# Output of a DFT surrogate for real and hypothetical materials

With ML-r²SCAN, we obtain for CuSc (Pnma) a formation energy from the elements of -0.24 eV atom⁻¹.